Surrogate-model predictions

| Compound | Theory | Remark | Result |
|---|---|---|---|
| cubic Ca(110) on cubic Si(110) | ML-predicted r²SCAN+rVV10 | this method failed a lab check: work of separation | work of separation (WoS) 2.91 J m-2 |
| P4/nmm ThOTe(001) on Pm-3m RbCaF3(100) | ML-predicted r²SCAN+rVV10 | - | work of separation (WoS) 0.26 J m-2 |
| tetragonal BiOI(001) on orthorhombic GeF2(100) | ML-predicted r²SCAN+rVV10 | - | work of separation (WoS) 0.14 J m-2 |
| FeB-type TiB(101) on hexagonal Co(10-10) | ML-predicted r²SCAN+rVV10 | - | work of separation (WoS) 4.24 J m-2 |
| Ti(0001) on SrO-ended SrTiO3(001) (cubic perovskite structure) | ML-predicted r²SCAN+rVV10 | this method failed a lab check: a work of adhesion's change between two substrates | interfacial cleavage energy 1.62 J m-2 |
| hexagonal Cr2AlC(0001) on wurtzite-derived Mg2PN3(100) | ML-predicted r²SCAN+rVV10 | this method failed a lab check: work of separation | work of separation (WoS) 1.65 J m-2 |
| Im-3m Mo(100) on P-4m2 AlInP2(100) [zincblende (110)] | ML-predicted r²SCAN+rVV10 | this method failed a lab check: work of separation | work of separation (WoS) 3.61 J m-2 |
| monoclinic Pd7Se2(001) on matlockite-type CaHBr(001) | ML-predicted r²SCAN+rVV10 | this method failed a lab check: work of separation | work of separation (WoS) 0.42 J m-2 |
| orthorhombic YGe(010) on β-BaCu4S3(011) | ML-predicted r²SCAN+rVV10 | this method failed a lab check: work of separation | work of separation (WoS) 1.69 J m-2 |
| hexagonal VB2(10-11) on MAX-phase Zr2InN(0001) | ML-predicted r²SCAN+rVV10 | - | work of separation (WoS) 4.28 J m-2 |
| orthorhombic Nb2C(100) on hexagonal GaN(10-10) | ML-predicted r²SCAN+rVV10 | this method failed a lab check: work of separation | work of separation (WoS) 3.68 J m-2 |
| orthorhombic Bi2GeO5(110) on orthorhombic Bi2S3(100) | ML-predicted r²SCAN+rVV10 | - | work of separation (WoS) 0.54 J m-2 |